Calculated results with some random noise added

| Formula | System | Method | Binding energy (positive if they attract) (F_O(-1) + In_Hf(-1) → F_O–In_Hf(-2)) [eV] |
|---|---|---|---|
| baddeleyite-type hafnium oxide | F replacing O next to In replacing Hf (F_O–In_Hf) | approximate HSE06 | 1.19 |